# Approximate values from a learned model for possibly hypothetical materials

- Ce-Pt-Sn compound CePt4Sn in Cmmm: ML-r²SCAN (remark: probably metallic, and in good metals electrons carry most of the heat) minimum lattice thermal conductivity κ_min 0.602 W/mK